According to ML-r2SCAN+U, CuWO4 (P21/m) has a bulk modulus K of 115 GPa.

At the ML-r2SCAN+rVV10 level, GeAsSb glass (atomic ratio Ge:As:Sb = 21:64:15) (remark: a learned potential made the glass) shows a density of 5.17 g/cc.

According to ML-PBEsol, YGe (#63) has a rigidity modulus of 59 GPa.

At the ML-r2SCAN level, Cs2ZnF4 (I4/mmm) shows a hole mass of 2.85 m_0.

At the ML-HSE06 with spin-orbit coupling where it matters, averaged at 300 K, over all directions level, CaIn2P2 (Pc) (carriers: holes) shows a HSE06 mean hole effective mass m$_h$* of 0.36 m_0.

At the ML-r2SCAN+rVV10 level, the (130) surface plane of Ca$_2$CdSeS$_2$ (#63) shows an E$_{surf}$ of 0.55 J/m2.

According to ML-HSE06, YAl3InN5 (P21) has a predicted VBM–CBM gap of 3.50 eV.

According to ML-r2SCAN with hybrid band edges, Ti$_{0.8}$La$_{0.2}$O$_{1.63}$N$_{0.18}$/GaN (remark: a learned potential made the glass; this method failed a lab check) has a conduction band offset (insulator relative to the semiconductor) of 0.64 eV.

According to ML-HSE06 on a learned potential's paths, migration of the F vacancy in Sr$_3$Bi(CN$_2$)$_2$F$_5$ (#8) (ion charge: -1, path: the easiest) has a diffusion barrier of 0.57 eV.

According to ML-r2SCAN+rVV10, the (100) surface plane of ordered ZnTe$_{0.8}$Se$_{0.2}$ (#44) (from the bulk band edges) has an ionization potential of 5.39 eV.

At the ML-r2SCAN+rVV10 level, BiOI monolayer in contact with Ag(100) shows a W$_{ad}$ (unrelaxed) of 0.50 J/m2.

According to ML-r2SCAN, a dilute Sb solute in In (I4/mmm) has an enthalpy of dissolution of the solute from its elemental form of 0.38 eV.

At the ML-r2SCAN+rVV10 with HSE06 band edges level, Pd(001) on top of polar orthorhombic hafnia-type HfO$_2$(110) shows an n-type SBH of 3.43 eV.

According to ML-r2SCAN, Mg$_5$FeO$_6$ (#12) (remark: without LO-TO splitting) has a highest optical phonon frequency at Γ of 593 cm^-1.

At the ML-r2SCAN level, Ag$_3$Pt$_2$H$_9$ (#194) shows an E$_f$ of 0.07 eV atom⁻¹.

At the ML-r2SCAN+rVV10 with HSE06 band edges level, Y(0001) on top of Ta$_2$O$_5$(100) shows an n-type SBH of 0.63 eV.

According to ML-r2SCAN+rVV10, RbNaNbCl$_6$ (#119) has an E$_f$ of -1.87 eV atom⁻¹.

At the ML-r2SCAN level, Ba$_7$Nb$_{20}$Rh$_7$ (#38) shows an electron-phonon resistivity at 300 K of 123 micro-ohm cm.

According to ML-r2SCAN, CaSAg$_2$ (#123) has a plasma frequency of 3.60 eV.

According to ML-r2SCAN, an amorphous SiO$_2$/HfO$_2$ gate stack with 75% Yb–25% Ga oxide dipole layer (remark: a learned potential made the glass; this method failed a lab check; the HfO2 is largely crystalline) has a change in threshold voltage of -0.182 V.

According to ML-r2SCAN, La5Fe3In2 (I213) has a plasma frequency of 1.42 eV.

At the ML-r2SCAN level, LaHf$_3$V$_2$N$_6$ (#38) shows a plasma frequency of 2.20 eV.

According to ML-r2SCAN, CaTm$_2$S$_4$ (#2) has a bulk modulus K of 62 GPa.

At the ML-r2SCAN+rVV10 level, the (10$\bar{1}$3) surface plane of Pd$_2$Sn (#164) shows an E$_{surf}$ of 1.31 J/m2.

At the ML-r2SCAN+rVV10 level, WSi$_2$N$_4$ monolayer in contact with Ag(100) shows a W$_{ad}$ (unrelaxed) of 0.43 J/m2.

According to ML-r2SCAN+rVV10, Ag$_3$ZrNbSi$_3$O$_{12}$ (#9) has a predicted VBM–CBM gap of 2.45 eV.

According to ML-r2SCAN+rVV10, two-layer In$_2$Se$_5$ (remark: this method failed a lab check) has a work of adhesion of 0.317 J/m2.

At the ML-HSE06 level, the (101) surface plane of orthorhombic RbCaF$_3$ (from the bulk band edges) shows an ionization potential of 8.54 eV.

According to ML-r2SCAN, with HSE06's ε∞, Ca$_2$Ru$_2$O$_7$ (#4) has a static relative permittivity of 31.2.

At the ML-r2SCAN with HSE06 band edges level, Cl at the S position in HgSm$_2$S$_4$ (#227) (growth conditions most conducive to defect formation) (remark: further charges may be stable) shows a formation energy with the Fermi level at midgap of -0.35 eV.

According to ML-r2SCAN+rVV10, a cubic AlAs(110)/cubic La$_2$O$_3$(110) stack (remark: this method failed a lab check) has an interfacial work of separation of 1.77 J/m2.

At the ML-r2SCAN+rVV10 level, GeSiSbTe glass (atomic ratio Ge:Si:Sb:Te = 13:36:26:25) (remark: a learned potential made the glass) shows a density of 4.83 g/cc.